Q: What does ML-r2SCAN give for cubic Mg2Pb (Fm-3m) (calculated at 300 K)?
A: The percentage contribution of four-phonon processes to the scattering of heat-carrying phonons is 10.8.

Task: estimate the ML-r2SCAN result for orthorhombic KYP2O7 (Cmcm) (calculated at 300 K).
Answer: percentage contribution of four-phonon processes to the scattering of heat-carrying phonons 32.3

Q: What does ML-r2SCAN give for monoclinic Na2CuGeO4 (P2/m) (calculated at 300 K)?
A: The percentage contribution of four-phonon processes to the scattering of heat-carrying phonons is 10.4.

Q: What does ML-r2SCAN+U give for tetragonal IrPtHfO6 (P4_2nm) (calculated at 300 K)?
A: The percentage contribution of four-phonon processes to the scattering of heat-carrying phonons is 3.47.

Q: What does ML-r2SCAN give for orthorhombic Ba2TbInO5 (Cmc2_1) (calculated at 300 K)?
A: The percentage contribution of four-phonon processes to the scattering of heat-carrying phonons is 9.2.

Task: estimate the ML-r2SCAN result for Tb2Zn(SO4)2(OH)4 (P21/c) (at 300 K).
Answer: percentage contribution of four-phonon processes to the scattering of heat-carrying phonons 17.6

Task: estimate the ML-r2SCAN result for hexagonal Cs2TlInO4 (P-6m2) (calculated at 300 K).
Answer: percentage contribution of four-phonon processes to the scattering of heat-carrying phonons 10.6

Q: What does ML-r2SCAN give for hexagonal ZnMoN2 (P6_3/mmc) (calculated at 300 K)?
A: The percentage contribution of four-phonon processes to the scattering of heat-carrying phonons is 14.2.

Task: estimate the ML-r2SCAN result for monoclinic Li4Mg3Si2N6 (C2/m) (calculated at 300 K).
Answer: percentage contribution of four-phonon processes to the scattering of heat-carrying phonons 10.4

Task: estimate the ML-r2SCAN result for La3UO6Cl3 (P63/m) (at 300 K).
Answer: percentage contribution of four-phonon processes to the scattering of heat-carrying phonons 7.0

Task: estimate the ML-r2SCAN+U result for rhombohedral SiSnO3 (R-3) (calculated at 300 K).
Answer: percentage contribution of four-phonon processes to the scattering of heat-carrying phonons 2.78

Task: estimate the ML-r2SCAN result for orthorhombic LaZnB3O7 (Cmme) (calculated at 300 K).
Answer: percentage contribution of four-phonon processes to the scattering of heat-carrying phonons 6.8

Q: What does ML-r2SCAN give for trigonal Fr2Nb2B2O9 (P3) (calculated at 300 K)?
A: The percentage contribution of four-phonon processes to the scattering of heat-carrying phonons is 14.4.

Task: estimate the ML-r2SCAN result for orthorhombic AgPd2(SO4)2 (Fddd) (calculated at 300 K).
Answer: percentage contribution of four-phonon processes to the scattering of heat-carrying phonons 22.7

Task: estimate the ML-r2SCAN result for monoclinic InNi3SbO3 (Cc) (calculated at 300 K).
Answer: percentage contribution of four-phonon processes to the scattering of heat-carrying phonons 10.7

Q: What does ML-r2SCAN give for orthorhombic MgTeO3 (Pnma) (calculated at 300 K)?
A: The percentage contribution of four-phonon processes to the scattering of heat-carrying phonons is 6.3.